Estimates, from a fitted model

Columns: ML-estimated fundamental gap [electron volts]; ML-estimated thermal conductivity [W/(m K)]; ML-estimated enthalpy of formation from the elements [eV/atom]; ML-estimated bulk modulus K [gigapascals]
CsY0.2B2.8O5: 6.5 2.2 -2.73 34.5
Nd0.08Sr3.92Ti3S9Cl2: 1.4 0.79 -2.00 48.2
Cr0.7Mo0.3FeBi2O6: 1.6 1.4 -1.63 92
CsYbNd2S5: 2.3 1.2 -2.22 52
Zr0.92C0.08Cl4: 4.3 1.2 -1.90 11.6
Ba2GeO4: 5.1 2.2 -2.83 74
HgTe0.23S0.77: 0.57 0.71 -0.20 56
LiTiCoAg3S5: 1.4 0.60 -0.74 53
Cu2CdGeS0.6Se3.4: 1.4 1.4 -0.42 66
KLaGeTe4: 1.3 0.71 -0.98 17.9
C5SNF3Cl: 3.1 1.9 -0.40 10.1
LaAlOSe2: 2.6 1.8 -2.32 70
Cr4AgGaTe8: 0.27 1.3 -0.38 52
K2SrAs2S6 (Pna2_1): 2.4 1.0 -1.00 19.6
CaAgCrS3: 1.4 0.9 -1.19 67
Co3Te2IBr: 1.5 1.6 -0.30 21.1
Zn0.42S0.7Ga0.58P0.3: 2.4 5.4 -0.88 63
LaPrTeSO: 2.0 1.7 -2.78 65
CdF1.9Cl0.1: 6.6 2.6 -2.40 95
SrEuZr6CN11: 1.7 3.9 -1.52 169
FeNb0.1Ta1.9NO5: 1.6 2.7 -2.36 188
Si0.88Sn0.12: 0.9 21 0.00 88
Mn0.42O0.58Cl2: 1.8 1.8 -0.82 11.9
Rb2RuO3: 0.78 1.7 -1.48 45.2
Yb1.4Ga0.6Zr2O7: 3.8 2.7 -3.56 183
BeNa2S6Sn2: 2.8 1.2 -0.88 23.3
AgScSeTe: 0.9 0.9 -1.07 53
In2SiPbSe6: 1.8 0.53 -0.58 32.4
Rb0.2Cs1.8TeBr4Cl2: 2.3 0.36 -1.29 13.4
Ag6Hf2O7 (C2/c): 2.1 1.5 -1.56 109
Mn3Cu3Si2S3O7: 2.5 1.9 -1.73 93
Ca0.9Zn0.1Cl2: 7.1 1.6 -2.64 28.1